Rough figures, taken from calculations and perturbed at random

{"formula": "baddeleyite-type HfO2", "case": "Lu_Hf–Vac_O complex", "xc": "approximate HSE06", "binding energy (positive if they attract) (Lu_Hf(-1) + v_O(0) → Lu_Hf–v_O(-1)) [eV]": 0.13}
{"formula": "monoclinic ZrO2", "case": "N_O–F_i complex", "xc": "approximate HSE06", "remark": "N_O–F_i(0) can rearrange into a lower defect; N_O–F_i can rearrange into a lower defect; F_i can rearrange into a lower defect", "binding energy (positive if they attract) (N_O(+1) + F_i(-1) → N_O–F_i(0)) [eV]": 1.23}
{"formula": "ZrHfO4", "sg": "Pc, monoclinic", "case": "F_O–Y_Hf complex, ordered alloy structure", "xc": "approximate HSE06", "transition level above valence band (0/-2) [eV]": 4.97}
{"formula": "rhombohedral TaLiO3", "case": "vacancy-mediated chlorine diffusion on the oxygen sublattice, q=+3", "xc": "approximate r2SCAN", "remark": "The guest and the vacancy have formal charges of one sign, so they may repel, and be kept together only by the definition", "migration barrier (within the (0 0 1) plane) [eV]": 1.04}
{"formula": "diamond cubic Si", "sg": "Fd-3m, cubic", "case": "Zn_Si–Na_i complex", "xc": "approximate HSE06", "binding energy (positive if they attract) (Zn_Si(-1) + Na_i(+1) → Zn_Si–Na_i(0)) [eV]": 0.38}
{"formula": "alpha-Al2O3", "case": "C_O–N_O complex", "xc": "approximate HSE06", "transition level above valence band (0/-1) [eV]": 4.5}
{"formula": "α-quartz SiO2", "sg": "P3_221, trigonal", "case": "N_O–Sn_Si complex", "xc": "approximate HSE06", "binding energy (positive if they attract) (N_O(0) + Sn_Si(0) → N_O–Sn_Si(0)) [eV]": 0.32}
{"formula": "AlN", "sg": "P63mc", "case": "vanadium migration by the interstitial mechanism, wurtzite, charge +2, unpaired electrons: 3", "xc": "approximate r2SCAN", "remark": "r2SCAN's barrier changed by +0.47 eV from the smaller supercell to the larger, so it may not be converged in the cell's size", "migration barrier (within the (0 0 1) plane) [eV]": 2.37}
{"formula": "c-In2O3", "case": "Ti_In–Zn_In complex", "xc": "approximate HSE06", "binding energy (positive if they attract) (Fermi level at mid-gap) [eV]": 0.72}
{"formula": "2H-MoS2", "sg": "P6_3/mmc, hexagonal", "case": "Cl_S–Ta_Mo complex", "xc": "approximate HSE06", "binding energy (positive if they attract) (Cl_S(+1) + Ta_Mo(-1) → Cl_S–Ta_Mo(0)) [eV]": 0.54}
{"formula": "4H-SiC", "case": "Ga_Si–Ge_Si complex", "xc": "approximate HSE06", "binding energy (positive if they attract) (Ga_Si(0) + Ge_Si(0) → Ga_Si–Ge_Si(0)) [eV]": -0.27}
{"formula": "hexagonal GaN", "case": "C_Ga–Si_Ga complex", "xc": "approximate HSE06", "binding energy (positive if they attract) (Fermi level at the conduction band's bottom) [eV]": 1.02}
{"formula": "SiGe", "sg": "F-43m", "case": "Cu migration by the interstitial mechanism, ordered zinc-blende, charge +1", "xc": "approximate r2SCAN", "remark": "The lowest form's or the saddle's largest moves, in the smaller cell and then in HSE06, add up to over 0.8 Å, so HSE06's value is less sure", "migration barrier (in all three dimensions) [eV]": 0.26}
{"formula": "ZB GaAs", "case": "Vac_As–Vac_Ga complex", "xc": "approximate HSE06", "transition level above valence band (+1/0) [eV]": 0.02}
{"formula": "zincblende InP", "case": "interstitial tantalum diffusion, q=+4, unpaired electrons: 1", "xc": "approximate HSE06", "migration barrier (in all three dimensions) [eV]": 2}
{"formula": "β-Ga2O3", "case": "Al_Ga–C_O complex", "xc": "approximate HSE06", "remark": "Al_Ga–C_O(+4) has rearranged away from the named sites; Al_Ga–C_O(+2) has rearranged away from the named sites; the host may rearrange around Al_Ga–C_O(+2)", "transition level above valence band (+4/+2) [eV]": 2.42}